- CoNdPO (P4/nmm): ML-r2SCAN bulk modulus B 112 GPa
- InNi2Sr2 (C2/c): ML-r2SCAN Drude plasma frequency 2.41 eV
- DyLuAl2B8 (Imm2), (101) surface: ML-r2SCAN work function φ 3.80 eV
- amorphous gallium indium tin oxide (Ga0.77In0.16Sn0.07O1.535): ML-r2SCAN+rVV10 (remark: a learned potential made the glass) modulus of elasticity in tension 120 GPa
- PdSc2Ge (P2_1/m): ML-r2SCAN G 50 GPa
- Pa2BaO6 (Pnma), (1 1 0) slab, from the bulk band edges: ML-r2SCAN ionization energy 5.15 eV
- VHfAsO7 (P-1): ML-r2SCAN G 40.4 GPa
- Ir8Ga (I4/mmm): ML-r2SCAN estimated band gap 0.00 eV
- GaAc3Se6 (Cmc2_1), (3 1 0) slab: ML-r2SCAN+rVV10 surface energy per unit area 0.63 J m⁻²
- VPt3 (I4/mmm), V and Pt on each other's sites, charge: 0: ML-r2SCAN total energy change on exchanging the positions of two nearby atoms 1.07 eV
- Fm-3m BaO(100) on Fm-3m Pb(100): ML-r2SCAN+rVV10 (remark: this method failed a lab check) work of separation 0.57 J m⁻²
- a-Al2O3 covered by crystalline TaZrN2: ML-r2SCAN (remark: a learned potential made the glass) rigid work of separation 1.06 J m⁻²
- C8H10CoN4O6S2 (P-1): ML-r2SCAN+rVV10 and HSE06 static dielectric constant 4.77
- junction between AlSb and Zn0.75Cd0.25S0.1875Se0.125Te0.6875, pseudomorphic on GaSb(110): ML-HSE06+SOC (remark: this method failed a lab check) conduction band offset E_c(Zn0.75Cd0.25S0.1875Se0.125Te0.6875) − E_c(AlSb) -0.62 eV
- Sn4Cu3IrBa2 (P-4m2): ML-r2SCAN formation energy per atom -0.37 eV per atom
- C8H12Cl2O3 (P2_1): ML-r2SCAN+rVV10 effective mass (holes) 11.3 m0